Properties predicted by machine learning (not simulated directly):

- Ga2AsP (001)/RuGa interface: ML-r2SCAN meta-GGA interface energy 0.84 J/m²